Approximate values from a learned model for materials that may not exist (not simulated directly).

When ZnCaSr2O2Se2 (space group P3m1, No. 156) is calculated with ML-r²SCAN, the highest phonon frequency is 585 cm-1. We ran ML-r²SCAN on Ga2Os2Pr (space group I4/mmm, No. 139) and found that its interband ε2 (0.5 eV) is 48. When C15H10BrClO (space group P-1) is calculated with ML-r2SCAN+rVV10, the elastic constant (C44) is 6 GPa. We ran ML-r²SCAN on Ba2GeSb3Rh10 (space group Immm, No. 71) and found that its Poisson ratio is 0.32.